Values estimated by a neural network for known or invented materials (not calculations)

Task: estimate the ML-r2SCAN result for Eu3Bi3Se4Br7 [P-4].
Answer: heat of formation -1.40 eV/atom

Q: What does ML-r2SCAN give for Cd2Hf5O12 [P-1]?
A: The heat of formation is -3.25 eV/atom.

Task: estimate the ML-PBEsol result for ordered CsK0.5Na0.5TiF6 [P-3m1].
Answer: heat of formation -3.29 eV/atom

Task: estimate the ML-r2SCAN result for KPtPaS3 [Cmcm].
Answer: heat of formation -1.52 eV/atom

Q: What does ML-HSE06 give for BaMg3CdSe5 [P1]?
A: The heat of formation is -1.43 eV/atom.

Task: estimate the ML-r2SCAN result for BaMgAuGa2 [I-4m2].
Answer: heat of formation -0.53 eV/atom

Q: What does ML-r2SCAN give for Fe3As [R-3m]?
A: The heat of formation is 0.00 eV/atom.

Q: What does ML-r²SCAN+rVV10 give for AuAsS2 [P-62m]?
A: The heat of formation is -0.02 eV/atom.

Task: estimate the ML-r2SCAN result for W6GaSn2 [P-62m].
Answer: heat of formation 0.26 eV/atom

Q: What does ML-r²SCAN+rVV10 give for AcBr2Cl [P2_1/m]?
A: The heat of formation is -2.58 eV/atom.

Task: estimate the ML-r²SCAN+D4 result for Ca4AuBi2 [R-3m].
Answer: heat of formation -0.89 eV/atom

Q: What does ML-r2SCAN give for MgTi11B24 [R-3m]?
A: The heat of formation is -0.99 eV/atom.